LaGdMg2As2O2 (P4mm) was studied in ML-r²SCAN, where its hole effective mass in the ab plane equals 0.41 m0.

GaInVCl6 (P312) was studied in ML-r2SCAN+U+rVV10, where its hole effective mass in the ab plane equals 6.1 m0.

GdIr<sub>2</sub>Y<sub>3</sub>O<sub>9</sub> (P6<sub>3</sub>/mmc) was studied in ML-r²SCAN, where its hole effective mass in the ab plane equals 3.9 m0.

Within ML-r²SCAN, IrY<sub>3</sub>Na<sub>4</sub>S<sub>8</sub> (R-3m) is found to have a hole effective mass in the ab plane of 1.25 m0.

Within ML-r²SCAN, Sr3NpTi2O9 (P-3m1) is found to have a hole effective mass in the ab plane of 7.4 m0.

In<sub>3</sub>NaSb<sub>2</sub>S<sub>2</sub> (P-4m2) was studied in ML-r2SCAN+rVV10, where its hole effective mass in the ab plane equals 0.33 m0.

Within ML-r²SCAN, URb<sub>2</sub>F<sub>8</sub> (I4/mmm) is found to have a hole effective mass in the ab plane of 11.6 m0.

Within ML-r2SCAN+U, RuNiEuO<sub>6</sub> (P312) is found to have a hole effective mass in the ab plane of 9.2 m0.

Within ML-r²SCAN, Al<sub>11</sub>BeLaO<sub>19</sub> (P6<sub>3</sub>mc) is found to have a hole effective mass in the ab plane of 3.12 m0.

Sn<sub>2</sub>MnLa<sub>6</sub>S<sub>14</sub> (P3) was studied in ML-r²SCAN, where its hole effective mass in the ab plane equals 7.4 m0.

Na<sub>2</sub>In<sub>2</sub>Bi<sub>9</sub>Te<sub>7</sub>W<sub>6</sub> (R3) was studied in ML-r2SCAN+rVV10, where its hole effective mass in the ab plane equals 1.15 m0.

Cs2KCuO2 (P42/mnm) was studied in ML-r2SCAN+rVV10, where its hole effective mass in the ab plane equals 6.8 m0.

Within ML-r²SCAN, AgSc(SO4)2 (R-3) is found to have a hole effective mass in the ab plane of 6.8 m0.

CoMg<sub>30</sub>SrO<sub>32</sub> (P4/mmm) was studied in ML-r2SCAN+U, where its hole effective mass in the ab plane equals 16.9 m0.

Within ML-r²SCAN, Bi<sub>6</sub>Sr<sub>2</sub>BaCs<sub>6</sub>O<sub>21</sub> (I4/mmm) is found to have a hole effective mass in the ab plane of 3.4 m0.

CuCsF<sub>3</sub> (I4/mcm) was studied in ML-r²SCAN, where its hole effective mass in the ab plane equals 6.0 m0.

Within ML-r2SCAN+rVV10, Ga<sub>2</sub>Si<sub>2</sub>Se<sub>3</sub>O (P6<sub>3</sub>mc) is found to have a hole effective mass in the ab plane of 1.15 m0.

NbBO<sub>4</sub> (I-4) was studied in ML-r²SCAN, where its hole effective mass in the ab plane equals 3.7 m0.

InAsO4 (I-4) was studied in ML-r²SCAN, where its hole effective mass in the ab plane equals 8.0 m0.

NbRb<sub>2</sub>O<sub>3</sub>Br (I4mm) was studied in ML-r²SCAN, where its hole effective mass in the ab plane equals 1.19 m0.

Within ML-r²SCAN, CrAlSc<sub>2</sub>S<sub>6</sub> (R3) is found to have a hole effective mass in the ab plane of 1.41 m0.

Within ML-r²SCAN, ZrRbCsF<sub>6</sub> (P312) is found to have a hole effective mass in the ab plane of 33 m0.

Within ML-r2SCAN+U, SnCoInO4 (P4122) is found to have a hole effective mass in the ab plane of 5.9 m0.

Sr<sub>8</sub>H<sub>2</sub>As<sub>4</sub>O (I4/mmm) was studied in ML-r²SCAN, where its hole effective mass in the ab plane equals 0.73 m0.